Estimates, from a fitted model

Columns: ML-estimated forbidden gap [electronvolts]; ML-estimated high-frequency dielectric constant; ML-estimated Debye temperature θ_D [K]
Zn2TeSO7 is 4.59, 3.21, 330
BiSb2S4Cl is 1.49, 10.6, 200
Si2H10Br2PClO2 is 5.35, 2.72, 200
CdBrCl is 5.03, 3.63, 160
K3AsNb2S11 is 2.06, 5.01, 220
LaP6 is 0.79, 11.6, 330
Ag0.25Li0.75IO2H2 (space group Pca21) is 2.41, 3.53, 210
Dy2BeS4 is 2.90, 5.7, 290
BN0.4As0.6 is 1.47, 8.1, 750
BaNd2Fe2O7 is 2.17, 5.1, 430
Al0.59La0.41N is 3.35, 6.2, 530
C0.7Si0.3O2 is 8.27, 2.14, 340
GaSiSe3 is 2.15, 7.7, 210
AgZrK2S4 is 2.36, 4.84, 220
AgYSe3.52Si0.48O10 is 4.00, 3.56, 290
Ag13H5F4 is 1.79, 5.8, 170
Ni2Na4K2O5 is 1.51, 3.07, 330
CsPO6 is 5.46, 2.29, 210
AuAg4Bi6K2I27 is 1.54, 6.8, 110
ScVS2O8 is 2.77, 3.17, 400
Cd0.9Zn0.1Te0.96As0.04 (space group F-43m) is 1.46, 7.4, 170
Ag2EuGeSe4 is 1.76, 7.8, 170
Ba2CdS2.95O0.05 is 2.97, 5.2, 230
Eu3K7P3S14 is 2.42, 3.92, 220